Approximate values: calculated results with some random noise added.

At the approximate r2SCAN level, the 3D migration barrier for diffusion of interstitial Si in CdTe (F-43m, zinc-blende, net charge 0) is about 1.0 eV.
Our approximate HSE06 estimate of the Em along [0 0 1] for N migration by the vacancy mechanism in HfO2 (Pca21, polar orthorhombic, on O's site, paired with a vacancy of O, charge -1) (remark: The program warned of excitonic_instability at the lowest form or on the highest hop, so an electronic state may not be the lowest; At the highest saddle the closed shell isn't the lowest electronic state; If the spin changes on the way, to 2 unpaired electrons, the barrier in HSE06 could be as low as 3.03 eV) is 3.54 eV.
Estimated 3D migration barrier for Al migration by the vacancy mechanism in Mo (Im-3m, bcc, on Mo's site, paired with a vacancy of Mo) (approximate r2SCAN): 1.58 eV.
Modelling As migration by the interstitial mechanism in GaN (P63mc, wurtzite, charge +3) with approximate HSE06, one finds that the migration barrier in the (0 0 1) plane is about 1.24 eV.
Using approximate r2SCAN, we find that the Em along [0 0 1] for the F–vacancy pair moving on the O sublattice in HfO2 (Pca21, polar orthorhombic, singly positive) (remark: At the highest saddle the closed shell isn't the lowest electronic state; If the spin changes on the way, to 2 unpaired electrons, the barrier in r2SCAN could be as low as 2.42 eV; If the spin changes on the way, to 2 unpaired electrons, the barrier in HSE06 could be as low as 2.57 eV; In r2SCAN, in the smaller cell, this record's own spin lies at only 1.73 eV at the highest saddle of the path with 2 unpaired electrons) is 2.73 eV.
The 3D migration barrier obtained with approximate r2SCAN for diffusion of interstitial Mn in TiSrO3 (I4/mcm, tetragonal, doubly positive, unpaired electrons: 3) (remark: If the spin changes on the way, to 5 unpaired electrons, the barrier in r2SCAN in the smaller cell could be as low as 1.53 eV) is 1.9 eV.
Within approximate HSE06, the 3D migration barrier for diffusion of interstitial He in SiC (F-43m, 3C, net charge 0) comes to about 1.70 eV.
The predicted Em along [0 1 0] for diffusion of interstitial Be in Ga2O3 (C2/m, β-phase, doubly positive), using approximate HSE06, is about 1.16 eV.
With exchange and correlation described by approximate r2SCAN, the migration barrier in the (0 0 1) plane for diffusion of interstitial Be in ordered In0.5Ga0.5As (P-4m2, ordered zinc-blende, doubly positive) is about 1.29 eV.
We report the approximate HSE06 migration barrier in the (0 0 1) plane for the S–vacancy pair moving on the O sublattice in TaLiO3 (R3c, rhombohedral, doubly positive) (remark: The lowest form's or the saddle's largest moves, in the smaller cell and then in HSE06, add up to over 0.8 Å, so HSE06's value is less sure) as 1.76 eV.
The table lists the approximate r2SCAN migration barrier in the (0 0 1) plane for diffusion of interstitial Si in Al2O3 (R-3c, corundum, net charge 0) as 2.34 eV.
Method: approximate HSE06; property: 3D migration barrier; structure: diffusion of interstitial In in AlAs (F-43m, zinc-blende, triply positive); value: about 1.7 eV.
For diffusion of interstitial He in NiSi2 (Fm-3m, fluorite-type), the 3D migration barrier expected from approximate r2SCAN is 3.60 eV.
This section concerns Al migration by the interstitial mechanism in La2O3 (P-3m1, hexagonal, charge +1) (remark: The lowest form's or the saddle's largest moves, in the smaller cell and then in HSE06, add up to over 0.8 Å, so HSE06's value is less sure), whose migration barrier in the (0 0 1) plane in approximate HSE06 is about 0.99 eV.
Property: migration barrier in the (0 0 1) plane; system: diffusion of interstitial Fe in SnO (P4/nmm, tetragonal, singly positive, unpaired electrons: 3); approximate HSE06 value: 0.3 eV.
